Mo2N(101)/HfPdSn(100) stack | ML-r2SCAN+rVV10 (remark: this method failed a lab check) | work of separation: 3.63 J m-2
Pb4Sn3TiO12 (Cm) | ML-DFT (r2SCAN) | high-frequency relative permittivity: 5.60
Ir(111)/Sc2O3(110) stack | ML-r2SCAN+rVV10 (remark: this method failed a lab check) | work of separation: 1.48 J m-2
Cu9BaGe4(101) surface (I4/mcm) | ML-DFT (r2SCAN) | E_vac − EF: 3.73 eV
Mo(110)/Ru-terminated RuSi(111) stack | ML-r2SCAN+rVV10 (remark: this method failed a lab check) | work of separation: 4.35 J m-2
TlAuCa (Cmcm) | ML-DFT (r2SCAN) | plasma energy ħω_p: 4.53 eV
Au11Cu5Ag2Al2(001) surface (P4/mmm) | ML-RPBE | hydrogen adsorption energy calculated with the RPBE functional: 0.40 eV
single-layer MoSi2N4 contacted by Pb(111) | ML-r2SCAN+rVV10 | work per unit area to rigidly separate the interface: 0.32 J m-2
Fm-3m MgO(100) on Pnma MgB4(101) | ML-r2SCAN+rVV10 with HSE06 band edges | valence-band edge of the film above that of the substrate: -4.37 eV
ThAuNaSe3 (Cmcm) | ML-hybrid DFT (HSE06) | estimated energy gap: 2.28 eV
Ir5Mo3(100) surface (Amm2) | ML-DFT (r2SCAN) | E_vac − EF: 4.99 eV
YLu3O6 (Ia-3), temperature: 300 | ML-DFT (r2SCAN) | direction-averaged phonon thermal conductivity of the isotopically pure crystal at 300 K from the Boltzmann transport equation with r2SCAN: 12.5 W/mK